Surrogate-model predictions

ML-estimated HSE06 predicts that the Ga_Al-Mn_i complex in wurtzite AlN in P6_3mc, No. 186 (remark: shallow levels aren't counted) has a donor ionization energy (0/+) of 2.35 eV.
estimated HSE06 gives the Al_C-Al_C complex in 4H-SiC in P6_3mc, No. 186 (remark: shallow levels aren't counted) a (−/0) acceptor level below the conduction band of 1.31 eV.